Estimates, from a fitted model

ML-estimated shear modulus μ [gigapascals]:
Mo2Sb 69
Mn2SiH2O5 39
Cd2Ge 26
Cd3Sb0.8955As0.0995Bi0.995Te0.01 13
Al0.8Co6.32W0.5632V0.3168 90
silver hexafluorotitanate 10
CaCo(MnO3)2 77
InRh2C 71
NbGe6 78
Nb0.95Ti0.05C0.964 200
La2Lu2Ni3O9 68
caesium tribromide 3.8
CeMnGe2 48
Mo2CGe 100
Ga2Si2O7 72
TmCr3 56